Estimated by a model fitted to DFT

With surrogate r²SCAN+rVV10, we obtain for a film of AcH2(111) (Fm-3m) on HoTl(110) (Pm-3m) a work per unit area to separate the interface into two free surfaces of 1.49 J/m2. Calculations on a film of HfRu(110) (Pm-3m) on Mg2Sn(110) (Fm-3m) with surrogate r²SCAN+rVV10 (remark: this method failed a lab check: work of separation) yield a work per unit area to separate the interface into two free surfaces of 2.87 J/m2. With surrogate r²SCAN+rVV10, we obtain for P6/mmm YCu5(10-10) on Cmcm CaAg(010) a work per unit area to separate the interface into two free surfaces of 1.99 J/m2. With surrogate r²SCAN+rVV10, we obtain for a film of VTc(110) (Pm-3m) on PtAl(110) (P213) a work per unit area to separate the interface into two free surfaces of 3.8 J/m2. With surrogate r²SCAN+rVV10, we obtain for a film of Au(111) (Fm-3m) on PtS(101) (P42/mmc) (remark: this method failed a lab check: work of separation) a work per unit area to separate the interface into two free surfaces of 1.49 J/m2. Calculations on a film of HfSi2(010) (Cmcm) on Co(10-10) (P63/mmc) with surrogate r²SCAN+rVV10 yield a work per unit area to separate the interface into two free surfaces of 4.98 J/m2. Calculations on a film of CuRhO2(01-12) (R-3m) on PbBrF(001) (P4/nmm) with surrogate r²SCAN+rVV10 yield a work per unit area to separate the interface into two free surfaces of 0.57 J/m2. With surrogate r²SCAN+rVV10, we obtain for a film of Cu(100) (Fm-3m) on CuAlS2(110) (I-42d) (remark: this method failed a lab check: work of separation) a work per unit area to separate the interface into two free surfaces of 1.31 J/m2. Calculations on a film of Ta(110) (Im-3m) on BaAl2O4(0001) (P6322) with surrogate r²SCAN+rVV10 (remark: this method failed a lab check: work of separation) yield a work per unit area to separate the interface into two free surfaces of 1.75 J/m2. With surrogate r²SCAN+rVV10, we obtain for a film of KCl(100) (Fm-3m) on Cu2HgSiTe4(001) (I-42m) a work per unit area to separate the interface into two free surfaces of 0.3 J/m2. Calculations on Pm-3m ZrRh3(110) on Pnma Sb2Se3(100) with surrogate r²SCAN+rVV10 (remark: this method failed a lab check: work of separation) yield a work per unit area to separate the interface into two free surfaces of 2.36 J/m2. Calculations on P63/mmc Ti2AlC(0001) on P6322 BaAl2O4(0001) with surrogate r²SCAN+rVV10 (remark: this method failed a lab check: work of separation) yield a work per unit area to separate the interface into two free surfaces of 2.57 J/m2.